# Learned estimates of DFT results for materials that may not exist (not first-principles results)

- GaAs0.875Sb0.125/Al0.1875Ga0.8125As on GaSb(001): ML-HSE06 + spin-orbit coupling (remark: this method failed a lab check) conduction-band edge of Al0.1875Ga0.8125As above that of GaAs0.875Sb0.125 0.18 eV
- ZnxMg1−xSe (x = 0.8125)/MgS1−xTex (x = 0.6875) heterojunction, (001) orientation, at the in-plane lattice constant of ZnTe: ML-HSE06 + spin-orbit coupling (remark: this method failed a lab check) conduction-band edge of MgS0.3125Te0.6875 above that of Zn0.8125Mg0.1875Se 0.84 eV
- Al0.6875Ga0.3125Sb/In0.1875Al0.8125Sb on InP(001): ML-HSE06 + spin-orbit coupling (remark: this method failed a lab check) conduction-band edge of In0.1875Al0.8125Sb above that of Al0.6875Ga0.3125Sb -0.10 eV
- Si0.375Ge0.625/Si0.03125Ge0.96875 on Si(001): ML-HSE06 + spin-orbit coupling (remark: this method failed a lab check) conduction-band edge of Si0.03125Ge0.96875 above that of Si0.375Ge0.625 0.15 eV
- Si0.71875Ge0.28125/Ge on Ge(110): ML-HSE06 + spin-orbit coupling (remark: this method failed a lab check) conduction-band edge of Ge above that of Si0.71875Ge0.28125 0.29 eV
- In0.8125Al0.1875As/AlAs0.125Sb0.875 on AlSb(001): ML-HSE06 + spin-orbit coupling (remark: this method failed a lab check) conduction-band edge of AlAs0.125Sb0.875 above that of In0.8125Al0.1875As 1.14 eV
- InP/AlAs1−xSbx (x = 0.8125) heterojunction, (001) orientation, at the in-plane lattice constant of GaSb: ML-HSE06 + spin-orbit coupling (remark: this method failed a lab check) conduction-band edge of AlAs0.1875Sb0.8125 above that of InP 0.86 eV
- MgS1−xSex (x = 0.125)/InxAl1−xP (x = 0.5) heterojunction, (001) orientation, at the in-plane lattice constant of GaAs: ML-HSE06 + spin-orbit coupling (remark: this method failed a lab check) conduction-band edge of In0.5Al0.5P above that of MgS0.875Se0.125 -0.32 eV
- Ge0.875Sn0.125/Si0.0625Ge0.9375 on Si(001): ML-HSE06 + spin-orbit coupling (remark: this method failed a lab check) conduction-band edge of Si0.0625Ge0.9375 above that of Ge0.875Sn0.125 0.11 eV
- Ge/Si0.59375Ge0.40625 on InP(001): ML-HSE06 + spin-orbit coupling (remark: this method failed a lab check) conduction-band edge of Si0.59375Ge0.40625 above that of Ge -0.18 eV
- Zn0.6875Cd0.3125S0.75Se0.25/Si1−xGex (x = 0.375) heterojunction, (001) orientation, at the in-plane lattice constant of GaAs: ML-HSE06 + spin-orbit coupling (remark: this method failed a lab check) conduction-band edge of Si0.625Ge0.375 above that of Zn0.6875Cd0.3125S0.75Se0.25 -0.11 eV
- MgTe/HgxCd1−xTe (x = 0.5) heterojunction, (001) orientation, at the in-plane lattice constant of MgSe0.3125Te0.6875: ML-HSE06 + spin-orbit coupling (remark: this method failed a lab check) conduction-band edge of Hg0.5Cd0.5Te above that of MgTe -1.58 eV
- GaSb1−xPx (x = 0.875)/GaP1−xSbx (x = 0.3125) heterojunction, (110) orientation, at the in-plane lattice constant of Ge: ML-HSE06 + spin-orbit coupling (remark: this method failed a lab check) conduction-band edge of GaP0.6875Sb0.3125 above that of GaSb0.125P0.875 0.12 eV
- InxGa1−xP (x = 0.6875)/InxGa1−xP (x = 0.4375) heterojunction, (001) orientation, at the in-plane lattice constant of In0.125Al0.875As: ML-HSE06 + spin-orbit coupling (remark: this method failed a lab check) conduction-band edge of In0.4375Ga0.5625P above that of In0.6875Ga0.3125P 0.19 eV
- Ge/Al0.9375Ga0.0625As0.9375Sb0.0625 heterojunction, (001) orientation, at the in-plane lattice constant of GaAs: ML-HSE06 + spin-orbit coupling (remark: this method failed a lab check) conduction-band edge of Al0.9375Ga0.0625As0.9375Sb0.0625 above that of Ge -0.01 eV
- InxGa1−xSb (x = 0.375)/AlAs1−xSbx (x = 0.75) heterojunction, (110) orientation, at the in-plane lattice constant of In0.75Al0.25As0.3125P0.125Sb0.5625: ML-HSE06 + spin-orbit coupling (remark: this method failed a lab check) conduction-band edge of AlAs0.25Sb0.75 above that of In0.375Ga0.625Sb 0.48 eV